compound, space group, case, theory, remark, result
Ru(0001)/1L-InSe junction, -, -, ML-r²SCAN+rVV10, -, energy per unit area to separate the interface into unrelaxed slabs 1.46 J m⁻²
Re15N16, Cm, (13-1) surface, ML-DFT-r2SCAN, -, surface energy γ 2.42 J m⁻²
film of OsAl2(001) on RuSb2(010), -, -, ML-r²SCAN+rVV10, this method failed a lab check, work of separation 1.90 J m⁻²
orthorhombic Pt3Co2Pd(111), #47, -, ML-r²SCAN+rVV10, -, surface energy γ 2.32 J m⁻²
rhombohedral ordered CdSe0.2S0.8, #160, Li_i, ML-DFT-HSE06, further charges may be stable, (+1/0) CTL above the VBM 1.72 eV
monoclinic Cs2NpSnSe4, #10, -, ML-r²SCAN+rVV10, -, predicted band gap 0.42 eV
YScNi2Al4, Amm2, -, ML-DFT-r2SCAN, -, unscreened plasma frequency 3.76 eV
triclinic Ca3MgTe4, #2, -, ML-r²SCAN+rVV10, without LO-TO splitting, ω_max(Γ) 229 cm^-1
tetragonal Ba2Ni3ZnTi4, #115, -, ML-DFT-r2SCAN, -, incompressibility 58 GPa
monoclinic LiSrCaMg2AlN4(112), #12, -, ML-DFT-r2SCAN, -, ionization potential 3.09 eV
ZnV2O6, P21/c, -, ML-DFT-HSE06, -, ε_inf 5.64
tetragonal InAsS4, #82, "V_S^0, sulfur-rich environment", ML-r²SCAN+rVV10, -, formation enthalpy 0.96 eV
monoclinic C6H14N4, #15, -, ML-r²SCAN+rVV10, -, me* 2.52 m_0
"interface of Ga0.5Al0.5As with GaP, coherently strained to (001)-oriented GaAs", -, -, ML-HSE06 + SOC, this method failed a lab check, conduction-band edge of the second layer above that of the first layer -0.34 eV
C22H24CoBr14F6, P-1, -, ML-r²SCAN+rVV10, -, hole effective mass 18.1 m_0
ScZr3C2, P2/m, "neutral C vacancy, C-rich", ML-DFT-r2SCAN, -, formation enthalpy 2.49 eV